ScZn2 (P6222), (20-21) surface
functional: ML-RPBE
DFT-RPBE adsorption energy E_ads of N: -1.70 eV